AlAs/In0.375Ga0.625As0.9375Sb0.0625 on Si0.21875Ge0.78125(110) | ML-HSE06+SOC | estimated band gap Eg of In0.375Ga0.625As0.9375Sb0.0625: 0.66 eV